Estimates from a network trained on simulations for possibly hypothetical materials (not simulated directly).

We ran ML-r²SCAN shifted to the HSE06 gap on ordered Hg0.2Cd0.8Br2 in R-3m and found that its refractive index at 589 nm (across c) is 2.08.